{"formula": "O2 Sc1 Te1 Y1", "sg": "No. 11", "xc": "ML-r2SCAN meta-GGA", "strongest infrared line [cm-1]": 383}
{"formula": "Ba2TaO3N", "sg": "Cmcm", "xc": "ML-r2SCAN meta-GGA", "strongest infrared line [cm-1]": 233}
{"formula": "Fe2 Ni1 O6 Si1", "sg": "No. 67", "xc": "ML-r2SCAN+U and HSE06", "strongest infrared line [cm-1]": 745}
{"formula": "Ag1 Ga1 Ge2 O6", "sg": "No. 15", "xc": "ML-r2SCAN meta-GGA", "strongest infrared line [cm-1]": 779}